Surrogate-model predictions

- α-Al2O3, In on Al's site next to interstitial Cu: ML-HSE06 binding energy with pair and constituents neutral 1.08 eV
- 3C-SiC, nearest-neighbour configuration of the Fe-on-Si substitution and the Sc_C substitutional defect: surrogate HSE06 binding energy of the 0 complex 1.24 eV
- α-GaN, Cl interstitial beside a Be atom at an interstitial site: estimated HSE06 binding energy (Fermi level at mid-gap) -0.17 eV
- α-quartz SiO2, S at a site normally held by O and F at a site normally held by O side by side: ML-predicted HSE06 binding energy (positive if they attract) (Fermi level at mid-gap) 0.59 eV